film of orthorhombic CaTiO₃(100) on orthorhombic YF₃(010), lattice match 2 / ML-r2SCAN+rVV10 with HSE06 band edges / band offset VBM(CaTiO₃) − VBM(YF₃) 2.6 eV
P3121 Te(10-10) on F-43m TiNiSn(110) / ML-r2SCAN+rVV10 with HSE06 band edges / band offset VBM(Te) − VBM(TiNiSn) 0.4 eV
film of hexagonal K₃Bi(0001) on loellingite FeAs₂(010), lattice match 2 / ML-r2SCAN+rVV10 with HSE06 band edges / band offset VBM(K₃Bi) − VBM(FeAs₂) 0.7 eV
film of 2H-AgAlO₂(10-10) on cubic Si(110) / ML-r2SCAN+rVV10 with HSE06 band edges / band offset VBM(AgAlO₂) − VBM(Si) -1.6 eV
film of rhombohedral KHoS₂(0001) on cubic PbS(100), lattice match 2 / ML-r2SCAN+rVV10 with HSE06 band edges (remark: 4f levels left out) / band offset VBM(KHoS₂) − VBM(PbS) 0.8 eV
film of trigonal Pr₂O₂Se(0001) on hexagonal WSe₂(0001), lattice match 2 / ML-r2SCAN+rVV10 with HSE06 band edges (remark: 4f levels left out) / band offset VBM(Pr₂O₂Se) − VBM(WSe₂) 0.2 eV
film of cubic TiPtGe(110) on tetragonal MgSiAs₂(100) / ML-r2SCAN+rVV10 with HSE06 band edges / band offset VBM(TiPtGe) − VBM(MgSiAs₂) 0.4 eV
film of rhombohedral LiNbO₃(11-20) on orthorhombic RbO(011), lattice match 2 / ML-r2SCAN+rVV10 with HSE06 band edges / band offset VBM(LiNbO₃) − VBM(RbO) -4.0 eV
film of tetragonal CuAlS₂(101) on orthorhombic ScAlN₂(010) [wurtzite (10-10)] / ML-r2SCAN+rVV10 with HSE06 band edges / band offset VBM(CuAlS₂) − VBM(ScAlN₂) 0.5 eV
film of tetragonal BaSrTi₂O₆(100) [perovskite (110)] on half-Heusler LiZnP(110) / ML-r2SCAN+rVV10 with HSE06 band edges / band offset VBM(BaSrTi₂O₆) − VBM(LiZnP) -3.2 eV
R-3m BaTiF6(11-20) on Fd-3m Si(110), fit 2 / ML-r2SCAN+rVV10 with HSE06 band edges / band offset VBM(BaTiF₆) − VBM(Si) -5.8 eV
film of trigonal MgCl₂(0001) on cubic PtP₂(110) / ML-r2SCAN+rVV10 with HSE06 band edges / band offset VBM(MgCl₂) − VBM(PtP₂) -3.5 eV
film of zinc-blende ZnTe(111)A on cubic C(110), lattice match 2 / ML-r2SCAN+rVV10 with HSE06 band edges / band offset VBM(ZnTe) − VBM(C) 0.7 eV
film of cubic Ba₂MgWO₆(100) on chalcopyrite CuBS₂(110) / ML-r2SCAN+rVV10 with HSE06 band edges / band offset VBM(Ba₂MgWO₆) − VBM(CuBS₂) -0.7 eV
film of monoclinic HfSe₃(10-1) on trigonal GeO₂(10-11) / ML-r2SCAN+rVV10 with HSE06 band edges / band offset VBM(HfSe₃) − VBM(GeO₂) 4.0 eV
Pnma GdGaO3(100) on P2/c MgWO4(110) / ML-r2SCAN+rVV10 with HSE06 band edges (remark: 4f levels left out) / band offset VBM(GdGaO₃) − VBM(MgWO₄) 0.3 eV